Among its properties, Li2O3 has an ML-estimated mean atomic volume of 8.81 Å³ per atom.